Estimates, from a fitted model

For the model, ScSbF6 gets an ML-estimated elastic stiffness constant C11 of 44.7 GPa.